Estimates, from a fitted model

# ML-estimated optical dielectric constant
Ga2GeO4: 3.64
Ga3 Mg6 P7: 8.7
O1 Se1 (Fm-3m): 5.0
Ca3 K4 O20 S1 Se4: 2.58
La2Nd3Ta2Fe3O17: 5.0
Cu4 Te4 V3 (P-1): 15.0
C6 N6 Na3 Rh1: 2.47
Cd2 S1 Sn1 Te2: 10.7
Sm0.8Er0.2TaO4: 4.46
NaI0.2Br0.8: 2.71
Hf1 Lu6 O20 W3: 4.34
In1 Na1 S3 Zn1: 4.45
Br5 K3 Sr1: 2.58
Nb2O17Pb3W2Zn3: 4.97
YCr0.99Nd0.01O4: 4.54
CuIn0.6Sm0.4Se2: 8.5
Cd3 F19 K1 Pd3: 2.81
InAlN0.06O3.94: 3.40
Ca0.6Gd1.4CoO4: 4.94
Rb3I2Br: 2.54
Yb0.98Fe0.02F3: 2.38
Dy1 Fe1 S3: 9.6
TlYTeSe2: 9.2
Co5Si2Pt3F30: 2.49
Nd1 Ta1 Te4: 13.1
Sc1 Se3 Tb1: 8.3
As2 Ni1 S4: 8.5
Fe0.28Ga0.72N: 6.5
LaBr0.7Cl0.3O: 4.18
P1 Sb1: 23.7
Ge1 Li1 O5 Sb1 (Pnma): 3.20
Ag2 Ge1 Hg1 Te4 (I-42m): 12.8